Every entry in this file is a machine-learned estimate of what the listed functional would return, not a calculated or measured result. Some random noise has been added.

For baddeleyite-structured HfO2(-111) coated with Sb(0001), with a sheet density of 9.2e14 B atoms per cm² at the boundary (remark: this method failed a lab check: a work of adhesion's change between two substrates), the ML-r2SCAN+rVV10 work of separation (relaxed separated slabs minus the joined interface, per unit area, with the impurity on its preferred side) is 0.6 J m⁻².
According to ML-r²SCAN, the bulk-to-interface transfer energy (dopant energy at the best interface site minus that in the semiconductor) for an interface between Ti2Pd and Si(110) containing a single Ta interstitial (remark: an idealized interface) equals -2.9 eV.
ML-HSE06 puts the complex binding energy for neutral pair from neutral constituents (positive = bound) for a complex of a Sb substitutional and a C substitutional in diamond cubic Si at 0.22 eV.
ML-r²SCAN predicts the interfacial dopant segregation energy for the Ge_Si substitutional defect at an interface site in the GdSi2 (ThSi2 type)/Si(110) stack (remark: an idealized interface) to be 0.1 eV.
[ML-r²SCAN] The relaxed film-substrate work of separation for an overlayer of Ru(0001) on B-terminated HfB2(0001) with 5.0 atoms/nm² of Cr at the buried interface (remark: not checked against measurements) is 3.3 J m⁻².
